LaIr5–Si (110) interface by ML-r2SCAN with HSE06 band edges (remark: this method failed a lab check) → electron barrier 0.58 eV
V3Pd on 3C-SiC(110) by ML-r2SCAN with HSE06 band edges (remark: this method failed a lab check) → electron barrier 0.34 eV
CoGa3 on InGaAs2(001) by ML-r2SCAN with HSE06 band edges (remark: this method failed a lab check) → electron barrier -0.06 eV
WN on Si(111), with segregated Ba by ML-r2SCAN with HSE06 band edges (remark: this method failed a lab check) → electron barrier 0.31 eV
ZrMo2 on BAs(001) by ML-r2SCAN with HSE06 band edges (remark: this method failed a lab check) → electron barrier 1.03 eV
Ti3Pt5–AlGaN2 (000-1) interface by ML-r2SCAN with HSE06 band edges (remark: this method failed a lab check) → electron barrier 2.01 eV
RhIn–diamond (100) interface by ML-r2SCAN with HSE06 band edges (remark: this method failed a lab check) → electron barrier 4.50 eV
MnSi on GaAs(001) by ML-r2SCAN with HSE06 band edges (remark: this method failed a lab check) → electron barrier 0.64 eV
ScNiSi on Si(110) by ML-r2SCAN with HSE06 band edges (remark: this method failed a lab check) → electron barrier 0.34 eV
Pt2Te3 on Si(001) by ML-r2SCAN with HSE06 band edges (remark: this method failed a lab check) → electron barrier 0.62 eV
YZn12–SiGe (100) interface by ML-r2SCAN with HSE06 band edges (remark: this method failed a lab check) → electron barrier 0.51 eV
WN–Ga2AsP (001) interface by ML-r2SCAN with HSE06 band edges (remark: this method failed a lab check) → electron barrier 0.90 eV
CuTe–GaP (100) interface by ML-r2SCAN with HSE06 band edges (remark: this method failed a lab check) → electron barrier 1.30 eV
Nb3Pb–Ga2AsSb (001) interface by ML-r2SCAN with HSE06 band edges (remark: this method failed a lab check) → electron barrier 0.13 eV
Ni2Ga3–4H-SiC (000-1) interface by ML-r2SCAN with HSE06 band edges (remark: this method failed a lab check) → electron barrier 1.49 eV
Ta2Ni on Ge(111) by ML-r2SCAN with HSE06 band edges (remark: this method failed a lab check) → electron barrier 0.59 eV
Cd–AlN (0001) interface by ML-r2SCAN with HSE06 band edges (remark: this method failed a lab check) → electron barrier 1.95 eV
TaIr on diamond(110) by ML-r2SCAN with HSE06 band edges (remark: this method failed a lab check) → electron barrier 4.33 eV
NbS–SiGe (110) interface by ML-r2SCAN with HSE06 band edges (remark: this method failed a lab check) → electron barrier 0.52 eV
NbPd3–3C-SiC (110) interface by ML-r2SCAN with HSE06 band edges (remark: this method failed a lab check) → electron barrier 0.65 eV
Ta2Co on Ge(110) by ML-r2SCAN with HSE06 band edges (remark: this method failed a lab check) → electron barrier 0.56 eV
IrGe–F-terminated diamond (111) interface by ML-r2SCAN with HSE06 band edges (remark: this method failed a lab check) → electron barrier 1.17 eV
TiTe–CdZnTe2 (001) interface by ML-r2SCAN with HSE06 band edges (remark: this method failed a lab check) → electron barrier 0.69 eV
YPt3 on InP(001) by ML-r2SCAN with HSE06 band edges (remark: this method failed a lab check) → electron barrier 0.30 eV